Machine-learning estimates, not calculations

{"formula": "2H-WSe2", "case": "Re_W-Ti_W associate", "xc": "estimated HSE", "binding energy (positive if they attract) (between neutral defects) [eV]": 1.35}
{"formula": "Ga1 In1 O4 Zn1", "sg": "P2/m", "case": "Sn_Ga-Y_Zn associate, ordered alloy structure", "xc": "ML-predicted HSE", "binding energy (positive if they attract) (Sn_Ga(+1) + Y_Zn(+1) → Sn_Ga–Y_Zn(+2)) [eV]": -0.29}
{"formula": "O1 Zn1", "case": "Ta_Zn-Ta_Zn associate", "xc": "ML-predicted HSE", "binding energy (positive if they attract) (Ta_Zn(+1) + Ta_Zn(+2) → Ta_Zn–Ta_Zn(+3)) [eV]": -0.61}
{"formula": "monoclinic ZrO2", "sg": "P21/c", "case": "Ag on Zr's site next to Ti on Zr's site", "xc": "estimated HSE", "binding energy (positive if they attract) (Ag_Zr(+1) + Ti_Zr(+1) → Ag_Zr–Ti_Zr(+2)) [eV]": 0.18}
{"formula": "bixbyite In2O3", "sg": "Ia-3", "case": "Re_In-Sn_In associate", "xc": "surrogate HSE", "binding energy (positive if they attract) (Re_In(+1) + Sn_In(+1) → Re_In–Sn_In(+2)) [eV]": -0.38}
{"formula": "diamond-cubic Ge", "sg": "Fd-3m", "case": "N on Ge's site next to P on Ge's site", "xc": "estimated HSE", "binding energy (positive if they attract) (N_Ge(-1) + P_Ge(+1) → N_Ge–P_Ge(0)) [eV]": 1.1}
{"formula": "α-Al2O3", "case": "Fe_Al-Ga_Al associate", "xc": "ML-HSE", "binding energy (positive if they attract) (between neutral defects) [eV]": 0}
{"formula": "molybdenite (MoS2)", "sg": "P6_3/mmc", "case": "Zn_Mo-Li_i associate", "xc": "ML-HSE", "binding energy (positive if they attract) (between neutral defects) [eV]": 1.85}
{"formula": "bixbyite Sc2O3", "case": "C_Sc-P_O associate", "xc": "surrogate HSE", "binding energy (positive if they attract) (C_Sc(+1) + P_O(+3) → C_Sc–P_O(+4)) [eV]": 3.07}
{"formula": "Al1 N1", "case": "Li_Al-Li_i associate", "xc": "surrogate HSE", "binding energy (positive if they attract) (between neutral defects) [eV]": 5.87}
{"formula": "2H-WS2", "sg": "P63/mmc", "case": "B on W's site next to Ca on W's site", "xc": "surrogate HSE", "binding energy (positive if they attract) (B_W(-1) + Ca_W(-1) → B_W–Ca_W(-2)) [eV]": 0.89}
{"formula": "monoclinic Ga2O3", "case": "P_O-Ni_i associate", "xc": "ML-estimated HSE", "binding energy (positive if they attract) (P_O(-1) + Ni_i(0) → P_O–Ni_i(-1)) [eV]": 0.54}